Machine-learning estimates for real and hypothetical materials (not first-principles results)

ML-r2SCAN+U+rVV10 run on rhombohedral MgCo₂HfO₆ [#146] finished: incompressibility = 212 GPa
ML-r²SCAN run on trigonal Ni₉Ir₃Pt₃WO₃₂(0001) surface [#164] finished: surface energy = 0.46 J/m^2